* Pb9(ClO4)2F16 (R-3): ML-r2SCAN+rVV10 electron band mass 3.3 m_e
* Sc2CaP4 (Fdd2), Ca and Sc on each other's sites, charge: 0: ML-r2SCAN+rVV10 formation energy of a close antisite pair 0.81 eV
* Mo (Im-3m), dilute Rh solute: ML-r2SCAN meta-GGA solution energy relative to the elemental solute 0.60 eV
* Tl8Zn2GeC2O12 (R3): ML-r2SCAN meta-GGA estimated band gap 1.99 eV